Within ML-r2SCAN meta-GGA, Lu9MgNi13Bi12N2 (space group R-3m) is found to have a lowest bulk plasmon energy of 15 eV.
Within ML-r2SCAN meta-GGA, Y6V2TeP10 (space group P-1) is found to have a lowest bulk plasmon energy of 18 eV.
Zr2Cd3 (space group I4/mmm) was studied in ML-r2SCAN meta-GGA, where its lowest bulk plasmon energy equals 12 eV.
ZnHf4N3 (space group P63/mmc) was studied in ML-r2SCAN meta-GGA, where its lowest bulk plasmon energy equals 16 eV.
NiIrO3 (space group Im-3) was studied in ML-r2SCAN+U, where its lowest bulk plasmon energy equals 6 eV.
Within ML-r2SCAN meta-GGA, Sr7Co8Ni9Pt10 (space group Cm) is found to have a lowest bulk plasmon energy of 11 eV.
Within ML-r2SCAN meta-GGA, Sc3TiTl4 (space group P4mm) is found to have a lowest bulk plasmon energy of 12 eV.
Sc3RhZn8 (space group R3m) was studied in ML-r2SCAN meta-GGA, where its lowest bulk plasmon energy equals 14 eV.
Within ML-r2SCAN meta-GGA, SrNi4SnPt2 (space group P1) is found to have a lowest bulk plasmon energy of 13 eV.
TlRh3 (space group P6/mmm) was studied in ML-r2SCAN meta-GGA, where its lowest bulk plasmon energy equals 12 eV.
Within ML-r2SCAN meta-GGA, SrAg2Zn9 (space group R-3m) is found to have a lowest bulk plasmon energy of 11 eV.
Within ML-r2SCAN meta-GGA, Ca2Y2Zn3 (space group R-3m) is found to have a lowest bulk plasmon energy of 12 eV.
Nb12Al3Te2Pd4 (space group I4/mmm) was studied in ML-r2SCAN meta-GGA, where its lowest bulk plasmon energy equals 19 eV.
Sc3SbO2 (space group Pmmn) was studied in ML-r2SCAN meta-GGA, where its lowest bulk plasmon energy equals 12 eV.
SrAu4Ca2 (space group Cmmm) was studied in ML-r2SCAN meta-GGA, where its lowest bulk plasmon energy equals 8 eV.
Ba6Sr2Al31Pd9Au3 (space group P3m1) was studied in ML-r2SCAN meta-GGA, where its lowest bulk plasmon energy equals 12 eV.
Within ML-r2SCAN+rVV10, La4SiSbSe2 (space group P2/m) is found to have a lowest bulk plasmon energy of 2 eV.
Within ML-r2SCAN meta-GGA, Zn2RhSb2 (space group P4/mbm) is found to have a lowest bulk plasmon energy of 15 eV.
Within ML-r2SCAN meta-GGA, IrZn2In (space group P63/mmc) is found to have a lowest bulk plasmon energy of 14 eV.
Ce6Y21Ni2HgTe12 (space group C2/m) was studied in ML-r2SCAN+rVV10, where its lowest bulk plasmon energy equals 14 eV.
Within ML-r2SCAN meta-GGA, La3Mg2Zn6Si10Rh9 (space group Imma) is found to have a lowest bulk plasmon energy of 17 eV.
Within ML-r2SCAN meta-GGA, Mn2Ga6P (space group P2221) is found to have a lowest bulk plasmon energy of 16 eV.
Sr2Hf3ZnAu (space group P-31m) was studied in ML-r2SCAN meta-GGA, where its lowest bulk plasmon energy equals 11 eV.
Within ML-r2SCAN+rVV10, La3Pt2Te3 (space group Cmcm) is found to have a lowest bulk plasmon energy of 13 eV.
LaPa3Cr2Os3Rh3 (space group P4/mmm) was studied in ML-r2SCAN meta-GGA, where its lowest bulk plasmon energy equals 13 eV.
Within ML-r2SCAN meta-GGA, FeNi2Co5 (space group I4/mmm) is found to have a lowest bulk plasmon energy of 12 eV.
Within ML-r2SCAN meta-GGA, LaGa2B2 (space group I4/mmm) is found to have a lowest bulk plasmon energy of 15 eV.
CuCo4S8 (space group F-43m) was studied in ML-r2SCAN meta-GGA, where its lowest bulk plasmon energy equals 21 eV.
NiPtBi6 (space group C2/m) was studied in ML-r2SCAN meta-GGA, where its lowest bulk plasmon energy equals 14 eV.
ZrCuMg (space group Imm2) was studied in ML-r2SCAN meta-GGA, where its lowest bulk plasmon energy equals 14 eV.
Within ML-r2SCAN meta-GGA, BaSc2MgPt2 (space group P-3m1) is found to have a lowest bulk plasmon energy of 11 eV.
SrPd2In (space group Fm-3m) was studied in ML-r2SCAN meta-GGA, where its lowest bulk plasmon energy equals 10 eV.